| formula | method | density [g cm⁻³] |
|---|---|---|
| a-S0.44Ge0.31As0.16Ga0.09 | an ML model of a learned potential | 3.72 |
| a-Te0.71As0.19Ge0.05Sb0.05 | an ML model of a learned potential | 5.60 |